Estimates, from a fitted model

Columns: ML-estimated volume per atom [Å³/atom]; ML-estimated formation enthalpy [eV/atom]; ML-estimated Debye θ [kelvins]; ML-estimated coefficient of thermal expansion [10⁻⁶/K]
Rb4Nb8GeAs4O34 (P-4m2): 15.08 -2.37 373 8.9
orthorhombic Sr$_{3}$Ga$_{2}$Sn$_{2}$ (No. 71): 30.8 -0.61 232 17.5
rhombohedral Ca$_{0.3}$Cl$_{2}$Mg$_{0.7}$ (No. 166): 24.1 -2.37 267 23.1
TiSeAs: 17.97 -0.95 388 12.2
Eu5Cd2P5F (Cmcm): 24.2 -1.45 256 14.9
V$_{4}$Mo$_{2}$Ge$_{5}$: 14.45 -0.33 485 10.4
La$_{2}$EuBi$_{2}$S$_{4}$Br$_{7}$: 29.1 -1.61 166 18.4
CuCo$_{2}$Ge$_{2}$: 12.93 -0.16 402 13.1